Estimates for ideal, clean interfaces

Compound & Method & Remark & Work of separation [J/m²] \\
\hline
cubic HoS (100)/tetragonal BaNb$_7$O$_9$ (001) & ML-predicted r²SCAN+rVV10 & - & 1.46 \\
hexagonal Tl (10$\bar{1}$0)/tetragonal Ga$_2$Te$_5$ (100) & ML-predicted r²SCAN+rVV10 & this method failed a lab check: work of separation & 0.55 \\
cubic TiN (100)/hexagonal Ni$_3$N (10$\bar{1}$1) & ML-predicted r²SCAN+rVV10 & - & 3.21 \\
cubic SrPd$_2$ (100)/cubic KI (100) & ML-predicted r²SCAN+rVV10 & this method failed a lab check: work of separation & 0.54 \\
P3m1 CuScS2(11-20) on Imma MgB7(011) & ML-predicted r²SCAN+rVV10 & - & 1.86 \\
cubic V$_3$Si (111)/tetragonal In (001) & ML-predicted r²SCAN+rVV10 & - & 2.67 \\
cubic ThSe (100)/tetragonal TaTe$_4$ (100) & ML-predicted r²SCAN+rVV10 & - & 1.05 \\
hexagonal AlN (10$\bar{1}$0)/monoclinic Ba$_2$Bi$_2$O$_5$ (100) & ML-predicted r²SCAN+rVV10 & - & 1.16 \\
cubic SrPd$_2$ (100)/orthorhombic Ba$_3$GeO (010) & ML-predicted r²SCAN+rVV10 & this method failed a lab check: work of separation & 1.29 \\
tetragonal Zr$_3$Te (110)/tetragonal MnPd (101) & ML-predicted r²SCAN+rVV10 & - & 3.74 \\
tetragonal TeO$_2$ (100)/tetragonal Ba$_2$ZrS$_4$ (001) & ML-predicted r²SCAN+rVV10 & - & 0.7 \\
orthorhombic BeSiN$_2$ (010)/cubic AlP (110) & ML-predicted r²SCAN+rVV10 & - & 1.46 \\
cubic Na (100)/cubic SrCl$_2$ (110) & ML-predicted r²SCAN+rVV10 & this method failed a lab check: work of separation & 0.27 \\
hexagonal Hf$_5$Al$_3$N (10$\bar{1}$0)/cubic ZrMo$_2$ (100) & ML-predicted r²SCAN+rVV10 & - & 3.95 \\
tetragonal VNi$_3$ (101)/cubic Li$_2$O (111) & ML-predicted r²SCAN+rVV10 & this method failed a lab check: work of separation & 1.55 \\
cubic VTc (110)/rhombohedral KLaS$_2$ (10$\bar{1}$1) & ML-predicted r²SCAN+rVV10 & this method failed a lab check: work of separation & 1.53 \\